Rough figures, taken from calculations and perturbed at random

Within approximate HSE06, the Sr_Hf substitutional defect immediately neighbouring the O vacancy in HfZrO4 [Pc] (an ordered alloy) is found to have a 0/-1 transition level relative to the CBM (downward) of 1.51 eV. As on Si's site next to a vacancy of Si in α-quartz SiO2 was studied in approximate HSE06 (remark: As_Si–v_Si(-3) may not be converged; the host may rearrange around v_Si(-2)), where its binding energy (positive if they attract) (As_Si(-1) + v_Si(-2) → As_Si–v_Si(-3)) equals 1.89 eV. N on the O site next to a H atom at an interstitial site in HfO2 [Pca21] was studied in approximate HSE06, where its distance of the 0/-2 level below the conduction band equals 1.96 eV.